Surrogate-model predictions

| crystal | symmetry | case | theory | result |
|---|---|---|---|---|
| α-quartz silica | P3₂21 | nearest-neighbor S_O–Nᵢ pair | ML-DFT-HSE06 | binding energy (positive if they attract) (S_O(0) + N_i(+1) → S_O–N_i(+1)) 1.45 eV |
| HfZrO4 | Pc | Ti on Zr's site next to interstitial Cu, an ordered alloy | ML-predicted DFT-HSE06 | binding energy (positive if they attract) (Ti_Zr(-1) + Cu_i(-1) → Ti_Zr–Cu_i(-2)) 0.3 eV |
| hexagonal lanthanum oxide | P3̄m1 | nearest-neighbor N_O–Niᵢ pair | estimated DFT-HSE06 | binding energy (positive if they attract) (between neutral defects) 1.28 eV |
| monoclinic hafnium oxide | P2₁/c | nearest-neighbor Nb_Hf–P_Hf pair | ML-estimated DFT-HSE06 | binding energy (positive if they attract) (between neutral defects) 0.43 eV |
| c-silicon | - | substitutional Ag impurity next to the vanadium interstitial | ML-estimated DFT-HSE06 | binding energy (positive if they attract) (Ag_Si(0) + vanadium_i(+1) → Ag_Si–vanadium_i(+1)) 1.37 eV |
| 2H-tungsten diselenide | - | nearest-neighbor C_W–Ti_W pair | estimated DFT-HSE06 | binding energy (positive if they attract) (C_W(0) + Ti_W(0) → C_W–Ti_W(0)) 0.42 eV |
| molybdenite (molybdenum disulfide) | P6₃/mmc | nearest-neighbor Fe_Mo–Si_S pair | surrogate DFT-HSE06 | binding energy (positive if they attract) (Fermi level at the valence band's top) 0.28 eV |
| MgO | Fm-3m | Fe on Mg's site next to interstitial N | ML-estimated DFT-HSE06 | binding energy (positive if they attract) (Fe_Mg(+1) + N_i(-1) → Fe_Mg–N_i(0)) 1.5 eV |
| zincblende boron nitride | - | nearest-neighbor Ga_B–Y_B pair | ML-predicted DFT-HSE06 | binding energy (positive if they attract) (between neutral defects) -0.17 eV |
| zinc telluride | F4̄3m | nearest-neighbor Si_Zn–Feᵢ pair | ML-predicted DFT-HSE06 | binding energy (positive if they attract) (between neutral defects) 0.53 eV |
| antiferrodistortive strontium titanium trioxide | - | K-on-Ti substitution next to a B-on-Sr substitution | ML-estimated DFT-HSE06 | binding energy (positive if they attract) (Fermi level at the conduction band's bottom) 0.68 eV |
| cubic indium phosphide | F4̄3m | nearest-neighbor Cl_P–Naᵢ pair | ML-DFT-HSE06 | binding energy (positive if they attract) (Cl_P(+2) + Na_i(+1) → Cl_P–Na_i(+3)) -0.65 eV |
| bixbyite indium oxide | - | nearest-neighbor Mg_In–Oᵢ pair | ML-DFT-HSE06 | binding energy (positive if they attract) (between neutral defects) 1.4 eV |
| zincblende gallium arsenide | - | nearest-neighbor Si_As–Niᵢ pair | ML-DFT-HSE06 | binding energy (positive if they attract) (Si_As(-1) + Ni_i(+1) → Si_As–Ni_i(0)) 0.54 eV |
| CaF2 | Fm-3m | Ga on Ca's site next to Sn on Ca's site | ML-estimated DFT-HSE06 | binding energy (positive if they attract) (Fermi level at mid-gap) -0.3 eV |
| alpha-alumina | R3̄c | nearest-neighbor Zr_Al–Niᵢ pair | estimated DFT-HSE06 | binding energy (positive if they attract) (Zr_Al(+1) + Ni_i(+1) → Zr_Al–Ni_i(+2)) -0.27 eV |
| InGaZnO4 | P2/m | Na on In's site next to Sc on Ga's site, an ordered alloy | ML-DFT-HSE06 | binding energy (positive if they attract) (Fermi level at mid-gap) 0.02 eV |
| fluorite ceria | - | nearest-neighbor C_Ce–Li_Ce pair | estimated DFT-HSE06 | binding energy (positive if they attract) (C_Ce(+1) + Li_Ce(0) → C_Ce–Li_Ce(+1)) 1.37 eV |
| zinc-blende GaP | F-43m | Cu on Ga's site next to Se on P's site | surrogate DFT-HSE06 | binding energy (positive if they attract) (Fermi level at the conduction band's bottom) 1.1 eV |
| beta-gallium oxide | - | nearest-neighbor Mo_Ga–Zn_Ga pair | ML-estimated DFT-HSE06 | binding energy (positive if they attract) (Mo_Ga(0) + Zn_Ga(-1) → Mo_Ga–Zn_Ga(-1)) 0.05 eV |
| CuAu-I ordered InGaAs2 | P-4m2 | Hf on Ga's site next to a vacancy of As, an ordered alloy | ML-predicted DFT-HSE06 | binding energy (positive if they attract) (Hf_Ga(+1) + v_As(+1) + 2 e⁻ → Hf_Ga–v_As(0)) 0.27 eV |
| wurtzite zinc oxide | P6₃mc | nearest-neighbor C_O–In_Zn pair | ML-predicted DFT-HSE06 | binding energy (positive if they attract) (between neutral defects) 1.47 eV |
| sphalerite (zinc sulfide) | - | nearest-neighbor P_S–Fᵢ pair | ML-DFT-HSE06 | binding energy (positive if they attract) (P_S(+1) + F_i(+1) → P_S–F_i(+2)) 1.27 eV |
| 4H-SiC | P63mc | P on C's site next to interstitial Be | surrogate DFT-HSE06 | binding energy (positive if they attract) (P_C(+1) + Be_i(+2) → P_C–Be_i(+3)) -0.86 eV |